- AcNbSn$_3$ intermetallic [P6$_3$/mmc]: ML-r2SCAN color coordinate L* 78.4
- KClO$_4$ (potassium perchlorate) [F$\bar{4}$3m]: ML-r2SCAN energy separation ΔE to the next valence band 0.002 eV
- K2NiNaP2 [P-6m2], neutral Ni vacancy, Ni-rich: ML-r2SCAN formation energy of the unrelaxed defect 1.33 eV
- strontium ruthenium phosphide (SrRu$_3$P$_2$) [C2/m]: ML-r2SCAN ω$_p$,min 1.49 eV